However they are worded, all statements below give machine-learned estimates of the named method's results, not calculations or measurements. Some random noise has been added.

System: Re_N-Nᵢ in disilicon dinitride oxide (Cmc2₁); functional: ML-predicted DFT-HSE06; binding energy of the complex for neutral defects (energy cost of separating the pair): 4.5 eV.
Next is a carbon atom occupying a boron lattice site complexed with a copper atom occupying a boron lattice site in zinc-blende BN, where ML-predicted DFT-HSE06 puts the E_b for neutral pair from neutral constituents (isolated defects minus complex) at 3.8 eV.
The ML-predicted DFT-HSE06 prediction for the binding energy E_b (neutral pair from neutral constituents, energy cost of separating the pair) of Hf on Ga's site next to P on In's site in InGaZnO4 (P2/m, an ordered alloy) is about -0.46 eV.
For a system consisting of C on O's site next to Y on Hf's site in monoclinic HfO2 (P21/c), the ML-predicted DFT-HSE06 pairing energy for neutral defects (energy released on pairing) is about 1.21 eV.
When a bromine-for-arsenic substitution adjacent to manganese at an interstitial site in aluminum arsenide is treated with ML-predicted DFT-HSE06, the association energy (positive = bound) for neutral pair from neutral constituents is 0.18 eV.
The ML-predicted DFT-HSE06 number for the E_bind (neutral pair from neutral constituents, energy cost of separating the pair) of Fe on Ge's site next to interstitial O in diamond-cubic Ge (Fd-3m) is about 0.38 eV.
For germanium on the Si sublattice at the Si(100) face beneath a layer of a-Al₂Hf₂O₇ (remark: an idealized interface; a learned potential made the glass), the ML-predicted DFT-r2SCAN segregation energy per atom (most stable interface position minus a position inside the semiconductor) is -0.2 eV.
Evaluating the E_b (energy cost of separating the pair) for neutral defects for the (Sb_In + As_P) complex in zinc-blende indium phosphide (F-43m) with ML-predicted DFT-HSE06 gives about 0.05 eV.
The relaxed work of separation (impurity left on the energetically preferred surface) that ML-predicted DFT-r2SCAN assigns to Ag(111) on rock salt-type TiN(110) with 1/3 ML of hydrogen between them (remark: not checked against measurements) is 1.3 J m⁻².
This section concerns substitutional magnesium sitting between the Ta₅Si₃ film and the Ge(100) surface (remark: an idealized interface), whose energy of segregation (dopant at the optimal interface site minus dopant in the semiconductor) in ML-predicted DFT-r2SCAN is -2.4 eV.
Turning to the Bi–Pt complex (Bi$_{\mathrm{O}}$–Pt$_{\mathrm{i}}$) in rutile O$_2$Sn (P4$_2$/mnm, #136), the ML-predicted DFT-HSE06 binding energy of the complex (isolated defects minus complex) for neutral defects amounts to about 2.67 eV.
